Surrogate-model predictions

a film of HfB12(110) (Fm-3m) on PtIn2(110) (Fm-3m) was studied in estimated r²SCAN+rVV10, where its ideal work of separation (W_sep) equals 2.48 J/m².